# Approximate values from a learned model

- interface of SrHf0.75Ti0.25O3 with BiAlO3 on a (001) Ca0.5Pb0.5Zr0.5Hf0.5O3 substrate: an ML model of a dielectric-dependent hybrid with spin–orbit coupling (remark: this method failed a lab check) Ec(BiAlO3) - Ec(SrHf0.75Ti0.25O3) -1.3 eV
- amorphous 38.9Al2O3-45.8SiO2-15.3SrO (mol%): ML-r2SCAN+rVV10 (remark: a learned potential made the glass) Young's modulus E 94 GPa
- interface of LaGaO3 with LaScO3 on a (001) NdScO3 substrate: an ML model of a dielectric-dependent hybrid with spin–orbit coupling (remark: this method failed a lab check) Ec(LaScO3) - Ec(LaGaO3) 0.8 eV
- Cs2NpF8 (space group Pmn21): ML-r2SCAN+rVV10 ΔEf -3.3 eV/atom
- GaAs–a-Pr0.6Sc0.4O1.5 interface: ML-r2SCAN with hybrid band edges (remark: a learned potential made the glass; this method failed a lab check; 4f levels left out) Ec(Pr0.6Sc0.4O1.5) - Ec(GaAs) 1.9 eV
- amorphous Si15B27C58 (density 2.455 g/cm³): ML-r²SCAN (remark: a learned potential made the glass) DC dielectric constant 14
- RbAuMoS4 (space group I-4), (100) surface: ML-r2SCAN+rVV10 VBM depth below vacuum 5.9 eV
- triclinic C26H22N6 (space group P-1): ML-r2SCAN+rVV10 modulus of elasticity in shear 5 GPa
- tetragonal TiIr4Zn2Ge (space group P4/mmm): ML-r²SCAN ΔEf -0.5 eV/atom
- amorphous 71SnO2-23WO3-6GeO2 (mol%): ML-r²SCAN (remark: a learned potential made the glass) DC dielectric constant 14
- TiO2(112) [I41/amd] covered by Mg(0001): ML-r2SCAN+rVV10 with HSE06 band edges (remark: this method failed a lab check) φBn 0.2 eV
- Ho5Tl4 (space group P63/mcm), (10-10) surface: ML-RPBE ΔE_O (RPBE) -3.4 eV
- rhombohedral SrGa2O(BO3)2 (space group R-3c): ML-HSE06 high-frequency relative permittivity 2.5
- CeO2(111) covered by Pd5B2(201): ML-r2SCAN+rVV10 with HSE06 band edges (remark: this method failed a lab check) φBn 0.8 eV
- monoclinic Cs6TlGaSb4 (space group Cm): ML-r²SCAN hole mass 1.8 mₑ
- monoclinic Ti4V2Ge3C3 (space group C2/c): ML-r²SCAN ΔEf -0.8 eV/atom
- tetragonal KNiO2 (space group I-42d), V_O: ML-HSE06 (remark: further charges may be stable) (0/-1) acceptor level above the valence band 2.3 eV
- Ni3Se2(10-11) deposited on PtS(101): ML-r2SCAN+rVV10 (remark: this method failed a lab check) work of separation (WoS) 1.1 J m⁻²
- Hf2VCu8Te11 (space group Amm2): ML-r²SCAN bulk resistivity at room temperature 125 μΩ·cm
- tetragonal ordered Cd0.75Zn0.25S(102) (space group I-42m): ML-r2SCAN+rVV10 VBM depth below vacuum 6.3 eV
- cubic Ba4P2Te (space group Fd-3m): ML-r2SCAN+rVV10 hole mass 4 mₑ
- tetragonal Pd3Ga(221) (space group P4/mbm): ML-r²SCAN γ_surf 1.5 J m⁻²
- TiSe2/single-layer h-BN junction: ML-r2SCAN+rVV10 work of separation without relaxation 0.3 J m⁻²
- Fe2MoCoSi2N (space group P4/mmm): ML-r²SCAN Drude plasma energy ħΩ_p 2.8 eV